Formula  Space group  Theory  Normal-incidence reflectance below the band gap
CaAg2As4O12  No. 125  ML-HSE06  0.08
holmium tungsten oxide (Ho2W4O15)  No. 14  ML-HSE06  0.08
La4Si3Te6As4  No. 2  ML-r2SCAN and r2SCAN+rVV10  0.28
bismuth zinc selenide (Bi2ZnSe4)  No. 227  ML-r2SCAN and r2SCAN+rVV10  0.30